Estimated by a model fitted to DFT

{"compound": "Mg(10-10)/YCuS2(100) interface", "method": "ML-estimated r2SCAN+rVV10", "remark": "this method failed a lab check: work of separation", "ideal work of separation [J/m2]": 0.7}
{"compound": "Ta4N5(001)/V3Sb(100) interface", "method": "ML-estimated r2SCAN+rVV10", "ideal work of separation [J/m2]": 3.29}
{"compound": "Sr(001) on Ca-ended CaTiO3(010) (orthorhombic perovskite structure)", "method": "ML-estimated r2SCAN+rVV10", "remark": "this method failed a lab check: a work of adhesion's change between two substrates", "ideal work of separation [J/m2]": 0.72}
{"compound": "CaSnF6(01-12)/AgGaTe2(101) interface", "method": "ML-estimated r2SCAN+rVV10", "ideal work of separation [J/m2]": 0.29}
{"compound": "rhombohedral MoS2(0001)/GaS(0001) interface", "method": "ML-estimated r2SCAN+rVV10", "ideal work of separation [J/m2]": 0.28}
{"compound": "Ce(111)/corundum-type In2O3(0001)", "method": "ML-estimated r2SCAN+rVV10", "remark": "this method failed a lab check: a work of adhesion's change between two substrates", "ideal work of separation [J/m2]": 2.99}
{"compound": "Y2Ti2O7(110)/Sr2SnS4(100) interface", "method": "ML-estimated r2SCAN+rVV10", "ideal work of separation [J/m2]": 0.84}
{"compound": "SiO2(001) [I-42d]/ThSiO4(110) interface", "method": "ML-estimated r2SCAN+rVV10", "ideal work of separation [J/m2]": 2.35}
{"compound": "Sr(111)/ReB2(10−10)", "method": "ML-estimated r2SCAN+rVV10", "remark": "this method has passed no lab check, and failed one on pairs that react", "ideal work of separation [J/m2]": 2.54}
{"compound": "Sc2Si2O7(010)/CuPN2(110) interface", "method": "ML-estimated r2SCAN+rVV10", "ideal work of separation [J/m2]": 1.11}
{"compound": "TiRe(110)/V3S(100) interface", "method": "ML-estimated r2SCAN+rVV10", "ideal work of separation [J/m2]": 4.74}
{"compound": "VB(010)/Co2MnAl(110) interface", "method": "ML-estimated r2SCAN+rVV10", "ideal work of separation [J/m2]": 4.97}